ML-r²SCAN+U predicts that Ni2HfO5 (space group Pbam) has an estimated E_gap of 0.8 eV.
ML-r²SCAN+rVV10 predicts that CeHfSr6(112) surface (space group P4/mmm) has a surface energy of 0.6 J/m^2.
ML-HSE06+SOC predicts that the InAs0.4375P0.5625–In0.1875Al0.8125P0.25Sb0.75 heterointerface, pseudomorphic on InP(001) (remark: this method failed a lab check) has a barrier height for holes going from InAs0.4375P0.5625 to In0.1875Al0.8125P0.25Sb0.75 of -0.5 eV.
ML-r²SCAN+D3 predicts that a-As17S83 (remark: a learned potential made the glass) has an energy of formation of 0.0 eV/atom.
ML-r²SCAN gives amorphous Ge66B34 oxynitride with 39% N (remark: a learned potential made the glass) a low-frequency dielectric constant of 7.2.
ML-r²SCAN+rVV10 with HSE06 band edges gives Ca(001) on Ta3N5(011) (pseudobrookite structure) an n-type Schottky barrier of -0.1 eV.
ML-HSEsol predicts that BeAl3N3S (space group Pmn21) (remark: without LO-TO splitting) has a highest Γ-point phonon frequency of 873 cm^-1.
ML-r²SCAN gives MgMn2S4(100) surface (space group Fd-3m) a r2SCAN E_ad(OH) of 0.3 eV.